{"compound": "TlCoAgCl6", "space_group": "C2", "method": "ML-r²SCAN+U+rVV10 shifted to the HSE06 gap", "long-wavelength limit of the optical refractive index n_∞": 2.22}
{"compound": "K2Na2Eu4Ta2O13", "space_group": "C2/c", "method": "ML-r²SCAN shifted to the HSE06 gap", "long-wavelength limit of the optical refractive index n_∞": 1.85}
{"compound": "YBi(AsO4)2", "space_group": "I-4m2", "method": "ML-r²SCAN shifted to the HSE06 gap", "long-wavelength limit of the optical refractive index n_∞": 1.93}
{"compound": "Li2Ni4Si4O13", "space_group": "P-1", "method": "ML-r²SCAN shifted to the HSE06 gap", "long-wavelength limit of the optical refractive index n_∞": 1.73}
{"compound": "C13H14N7", "space_group": "C2/c", "method": "ML-r²SCAN+rVV10 shifted to the HSE06 gap", "long-wavelength limit of the optical refractive index n_∞": 1.81}
{"compound": "Ni4Al2S6O25", "space_group": "P-3", "method": "ML-r²SCAN+U shifted to the HSE06 gap", "long-wavelength limit of the optical refractive index n_∞": 1.66}
{"compound": "Ca3EuBr8", "space_group": "R-3m", "method": "ML-r²SCAN+rVV10 shifted to the HSE06 gap", "long-wavelength limit of the optical refractive index n_∞": 1.72}
{"compound": "KYTe2O8", "space_group": "Pbcn", "method": "ML-r²SCAN shifted to the HSE06 gap", "long-wavelength limit of the optical refractive index n_∞": 1.80}
{"compound": "Y2TeO2", "space_group": "Immm", "method": "ML-r²SCAN+rVV10 shifted to the HSE06 gap", "long-wavelength limit of the optical refractive index n_∞": 2.41}
{"compound": "LiCaGaN2", "space_group": "C2/m", "method": "ML-r²SCAN shifted to the HSE06 gap", "long-wavelength limit of the optical refractive index n_∞": 2.23}
{"compound": "Sr6N3Br2Cl", "space_group": "P-3m1", "method": "ML-r²SCAN+rVV10 shifted to the HSE06 gap", "long-wavelength limit of the optical refractive index n_∞": 2.09}
{"compound": "Cs4NbVBr4Cl8", "space_group": "Pmc21", "method": "ML-r²SCAN+rVV10 shifted to the HSE06 gap", "long-wavelength limit of the optical refractive index n_∞": 1.81}
{"compound": "C14H15IO2", "space_group": "Aea2", "method": "ML-r²SCAN+rVV10 shifted to the HSE06 gap", "long-wavelength limit of the optical refractive index n_∞": 1.77}
{"compound": "C20H22F4O6P2", "space_group": "C2", "method": "ML-r²SCAN+rVV10 shifted to the HSE06 gap", "long-wavelength limit of the optical refractive index n_∞": 1.65}
{"compound": "KNdTeSe", "space_group": "R3m", "method": "ML-r²SCAN+rVV10 shifted to the HSE06 gap", "long-wavelength limit of the optical refractive index n_∞": 2.42}
{"compound": "SrLa2GeO6", "space_group": "R-3", "method": "ML-r²SCAN shifted to the HSE06 gap", "long-wavelength limit of the optical refractive index n_∞": 1.97}